a (10-1)-oriented nickel(II) niobate surface in P-1, No. 2 (from the bulk band edges) was studied in ML-r2SCAN+U, where its conduction band minimum below the vacuum level equals 4.6 eV.

Within ML-HSE06 hybrid DFT, Si3IrCl in P2_1/m, No. 11 is found to have an estimated direct band gap of 1.5 eV.

Within ML-r2SCAN+U shifted to the HSE06 gap, FeIn2HfO6 in C2/c, No. 15 is found to have an estimated E_onset − E_g of 1.41 eV.

BaLa3In4 in P4/mmm was studied in ML-r2SCAN meta-GGA, where its P-wave velocity V_P equals 3.3 km s⁻¹.

Ca2Au7Mg in P-4m2 was studied in ML-r2SCAN meta-GGA, where its imaginary part of the interband dielectric function at 0.75 eV equals 43.

Y2Pt3Al5 in Pnnm was studied in ML-r2SCAN meta-GGA, where its average volume per atom equals 18 Å^3/atom.

Within ML-r2SCAN meta-GGA, Zr5InHg3 in P6_3/mcm, No. 193 is found to have an elastic tensor component C33 of 188 GPa.

Within ML-r2SCAN meta-GGA, Zn3Cu4IrRu12Pt4 in I4/mmm, No. 139 is found to have a lowest plasmon energy of 15 eV.

Within ML-r2SCAN meta-GGA, Mg3InAu in Cmcm, No. 63 is found to have a DOS(E_F) (with SOC) of 0.32 per eV per atom.

Within ML-r2SCAN+rVV10, Sc2Ag3Sb3 in R3c, No. 161 is found to have a density of states at the Fermi energy of 0.15 per eV per atom.

N substituting for Te in BiGaTe in Cm, No. 8 was studied in ML-r2SCAN+rVV10 with HSE06 band edges (remark: further charges may be stable), where its (0/1-) defect level below the bottom of the conduction band equals 1.3 eV.

Sr2TaFe4Cu3O12 in P-31c, No. 163 was studied in ML-r2SCAN meta-GGA, where its Θ_CW equals -1124 K.

A neutral vacant O site in Mg4W3PuO16 in C2, No. 5 was studied in ML-HSE06 hybrid DFT, where its vacancy-induced change in total magnetic moment equals 1.92 Bohr magnetons.

MnMo3O8 in Cmc2_1, No. 36 was studied in ML-r2SCAN+U, where its E(VB) − E(VB−1) in the spin channel of the valence-band maximum equals 0.02 eV.

Mn5Pd4 in P63/mcm was studied in ML-r2SCAN meta-GGA, where its absolute spin polarisation at the Fermi level equals 0 %.

perovskite dysprosium cobaltate was studied in ML-r2SCAN+U (remark: 4f moments left out), where its magnetization M equals 0.00 μB/atom.